Properties predicted by machine learning for known or invented materials (not first-principles results):

We ran ML-r2SCAN with hybrid band edges on the Zr0.9Dy0.1O1.95/WSe2 monolayer interface (remark: a learned potential made the glass; this method failed a lab check; 4f levels left out) and found that its CBO (Zr0.9Dy0.1O1.95 relative to WSe2) is 1.25 eV.